Surrogate-model predictions

At the ML-predicted HSE06 level, the In_Ga–P_O pair in β-Ga2O3 (space group C2/m) shows a binding energy (positive if they attract) (In_Ga(0) + P_O(+1) → In_Ga–P_O(+1)) of -0.05 eV.
At the ML-estimated HSE06 level, the Sb_C–Cu_i pair in 4H-SiC shows a binding energy (positive if they attract) (Sb_C(+1) + Cu_i(+1) → Sb_C–Cu_i(+2)) of -0.21 eV.
At the surrogate HSE06 level, the In_Hf–Sn_Hf pair in HfO2 (hafnium oxide) (space group Pca2_1) shows a binding energy (positive if they attract) (In_Hf(0) + Sn_Hf(0) → In_Hf–Sn_Hf(0)) of 0.11 eV.
At the ML-HSE06 level, the Vac_Mo–Co_i pair in molybdenite (MoS2) (space group P6_3/mmc) shows a binding energy (positive if they attract) (v_Mo(-1) + Co_i(+1) → v_Mo–Co_i(0)) of 1.2 eV.
At the surrogate HSE06 level, the Si_N–Y_Al pair in w-AlN shows a binding energy (positive if they attract) (Si_N(+3) + Y_Al(0) → Si_N–Y_Al(+3)) of 1.19 eV.
According to estimated HSE06, the As_N–Ca_Si pair in β-Si3N4 has a binding energy (positive if they attract) (As_N(0) + Ca_Si(-1) → As_N–Ca_Si(-1)) of 1.4 eV.
At the ML-predicted HSE06 level, Ga on Al's site next to Zn on Al's site in theta-Al2O3 (space group C2/m) shows a binding energy (positive if they attract) (Ga_Al(0) + Zn_Al(-1) → Ga_Al–Zn_Al(-1)) of -0.01 eV.
According to surrogate HSE06, the Ni_Zn–K_i pair in cubic ZnSe has a binding energy (positive if they attract) (Ni_Zn(-2) + K_i(+1) → Ni_Zn–K_i(-1)) of 0.97 eV.
At the surrogate HSE06 level, the Sb_Sn–K_i pair in rutile SnO2 shows a binding energy (positive if they attract) (Sb_Sn(+1) + K_i(+1) → Sb_Sn–K_i(+2)) of -0.34 eV.
According to ML-predicted HSE06, Lu on Y's site next to interstitial H in cubic Y2O3 (space group Ia-3) has a binding energy (positive if they attract) (Fermi level at mid-gap) of 0.06 eV.
According to ML-predicted HSE06, Re on W's site next to Ti on W's site in 2H-WSe2 (space group P63/mmc) has a binding energy (positive if they attract) (between neutral defects) of 1.35 eV.
According to ML-estimated HSE06, the Al_Mg–In_Mg pair in MgO (magnesium oxide) (space group Fm-3m) has a binding energy (positive if they attract) (between neutral defects) of 0.43 eV.
According to estimated HSE06, the As_O–Y_Zr pair in monoclinic ZrO2 has a binding energy (positive if they attract) (Fermi level at the conduction band's bottom) of -0.18 eV.
According to estimated HSE06, the Mo_In–Ta_In pair in bixbyite In2O3 has a binding energy (positive if they attract) (Mo_In(+1) + Ta_In(+2) → Mo_In–Ta_In(+3)) of -0.57 eV.
According to ML-predicted HSE06, the Mg_In–Fe_i pair in CuAu-type In0.5Ga0.5As (an ordered alloy) has a binding energy (positive if they attract) (between neutral defects) of 1.06 eV.
According to estimated HSE06, O on Si's site next to Pd on Si's site in diamond cubic Si (space group Fd-3m) has a binding energy (positive if they attract) (O_Si(+1) + Pd_Si(0) → O_Si–Pd_Si(+1)) of 1.82 eV.
At the ML-estimated HSE06 level, Al on Ti's site next to B on Ti's site in rutile TiO2 (space group P42/mnm) shows a binding energy (positive if they attract) (Fermi level at mid-gap) of 0.07 eV.
At the ML-HSE06 level, the Li_Ga–Ga_i pair in hexagonal GaN shows a binding energy (positive if they attract) (Li_Ga(-2) + Ga_i(+3) → Li_Ga–Ga_i(+1)) of 5.58 eV.
According to ML-HSE06, the Ni_Si–P_Si pair in sinoite (Si2N2O) has a binding energy (positive if they attract) (between neutral defects) of 5.55 eV.
According to estimated HSE06, the F_N–N_B pair in hexagonal BN has a binding energy (positive if they attract) (Fermi level at the valence band's top) of -0.18 eV.
At the ML-estimated HSE06 level, the Be_Cu–Cd_Cu pair in cuprite Cu2O shows a binding energy (positive if they attract) (Be_Cu(0) + Cd_Cu(+1) → Be_Cu–Cd_Cu(+1)) of 0.38 eV.
According to surrogate HSE06, the Se_C–Be_i pair in cubic diamond (C) has a binding energy (positive if they attract) (Fermi level at the valence band's top) of -2.13 eV.
At the surrogate HSE06 level, the B_W–Te_S pair in 2H-WS2 (space group P6_3/mmc) shows a binding energy (positive if they attract) (B_W(-1) + Te_S(0) → B_W–Te_S(-1)) of 0.62 eV.
At the estimated HSE06 level, the Ca_La–F_O pair in A-type La2O3 shows a binding energy (positive if they attract) (Ca_La(-1) + F_O(+1) → Ca_La–F_O(0)) of 0.29 eV.
At the surrogate HSE06 level, In on Ge's site next to Si on Ge's site in α-quartz GeO2 (space group P3121) shows a binding energy (positive if they attract) (In_Ge(0) + Si_Ge(0) → In_Ge–Si_Ge(0)) of 0.31 eV.
According to ML-predicted HSE06, the Zr_Zn–Vac_O pair in InGaZnO4 (indium gallium zinc oxide) (space group P2/m) (an ordered alloy) has a binding energy (positive if they attract) (Fermi level at the valence band's top) of -1.26 eV.
According to surrogate HSE06, the F_O–Y_Hf pair in zircon-type HfSiO4 has a binding energy (positive if they attract) (between neutral defects) of 6.56 eV.
According to ML-estimated HSE06, the C_O–Na_Si pair in alpha-quartz SiO2 has a binding energy (positive if they attract) (C_O(0) + Na_Si(-1) → C_O–Na_Si(-1)) of 5.03 eV.
At the ML-HSE06 level, the Mg_Ga–Si_P pair in zinc blende GaP shows a binding energy (positive if they attract) (Mg_Ga(-1) + Si_P(-1) → Mg_Ga–Si_P(-2)) of -0.72 eV.
At the surrogate HSE06 level, O on Ge's site next to Zn on Si's site in zinc-blende SiGe (space group F-43m) (an ordered alloy) shows a binding energy (positive if they attract) (between neutral defects) of 2.65 eV.
At the estimated HSE06 level, Na on Zn's site next to interstitial Cr in wurtzite ZnO (space group P63mc) shows a binding energy (positive if they attract) (Fermi level at the valence band's top) of 1.97 eV.
At the estimated HSE06 level, Al on Hf's site next to B on Hf's site in HfZrO4 (space group Pc) (an ordered alloy) shows a binding energy (positive if they attract) (Al_Hf(0) + B_Hf(0) → Al_Hf–B_Hf(0)) of 1.27 eV.